IrNiSi4(100) [#141] by ML-r2SCAN meta-GGA => surface formation energy 1.44 J m⁻²
Ga2GePd4Rh(110) [#55] by ML-r2SCAN+rVV10 => surface formation energy 1.66 J m⁻²
PW3(100) [#223] by ML-r2SCAN meta-GGA => surface formation energy 2.20 J m⁻²
AgCd2S4Tl(101) [#17] by ML-r2SCAN+rVV10 => surface formation energy 0.51 J m⁻²
ZrAuSiP [P4/nmm], (001) surface by ML-r2SCAN meta-GGA => surface formation energy 1.03 J m⁻²
In2P4Sr3(001) [#15] by ML-r2SCAN+U => surface formation energy 0.65 J m⁻²
Sb3PSe4Br4 [P1], (10-1) surface by ML-r2SCAN+rVV10 => surface formation energy 0.20 J m⁻²
TlClO3 [R3m], (10-11) surface by ML-r2SCAN meta-GGA => surface formation energy 0.17 J m⁻²
O2Zr(201) [#205] by ML-r2SCAN meta-GGA => surface formation energy 1.21 J m⁻²
Al2Ga2La(001) [#129] by ML-r2SCAN meta-GGA => surface formation energy 0.99 J m⁻²
AgGeSbSe(221) [#9] by ML-r2SCAN+rVV10 => surface formation energy 0.51 J m⁻²
Zr2WCo3 [R-3], (10-11) surface by ML-r2SCAN meta-GGA => surface formation energy 2.48 J m⁻²
CrGeHf3Si(40-1) [#5] by ML-r2SCAN meta-GGA => surface formation energy 2.12 J m⁻²
Mg3SSc2(10-12) [#187] by ML-r2SCAN+rVV10 => surface formation energy 0.96 J m⁻²
Ca2Cu2S3 [P63/mmc], (20-21) surface by ML-r2SCAN meta-GGA => surface formation energy 0.61 J m⁻²
CuHoIn(10-10) [#189] by ML-r2SCAN meta-GGA => surface formation energy 1.42 J m⁻²
S2SeZr(101) [#11] by ML-r2SCAN meta-GGA => surface formation energy 0.25 J m⁻²
B2O6W(2-1-11) [#162] by ML-r2SCAN meta-GGA => surface formation energy 0.46 J m⁻²
CdMg4S5(20-25) [#166] by ML-r2SCAN+rVV10 => surface formation energy 0.74 J m⁻²
HfSn(PO4)2 [C2/m], (001) surface by ML-r2SCAN meta-GGA => surface formation energy 0.30 J m⁻²
Br3Cd2F(001) [#12] by ML-r2SCAN+rVV10 => surface formation energy 0.10 J m⁻²
AsAuPt3(201) [#129] by ML-r2SCAN+rVV10 => surface formation energy 1.41 J m⁻²
HfS3Tl2(100) [#11] by ML-r2SCAN+rVV10 => surface formation energy 0.23 J m⁻²
CsF8K3Rb4(01-18) [#166] by ML-r2SCAN meta-GGA => surface formation energy 0.25 J m⁻²